Estimated by a model fitted to DFT

[estimated HSE06] hexagonal germanium dioxide, H interstitial defect next to a Be interstitial defect: binding energy (positive if they attract) (Fermi level at mid-gap) = -1.06 eV